Estimates, from a fitted model

Table. ML-estimated total thermal conductivity [W/mK].
Nb0.0381Mo0.7239B2 47
Li3InN2 7.9
NbRuP 10
Cu3TaS3.66Se0.34 2.9
Ti0.88W0.12C 30
Ca5Sb6Ga2 1.4
Bi2Cl3F6Li3 0.9
tetragonal BeGeAs2 (I-42d) 36